Machine-learning estimates, not calculations

At the surrogate r2SCAN+rVV10 level, a film of Ni(001) on Al-terminated 211 MAX-structured Ta2AlC(0001) (remark: this method has passed no lab check, and failed one on pairs that react) shows an interfacial work of separation of 4.63 J/m².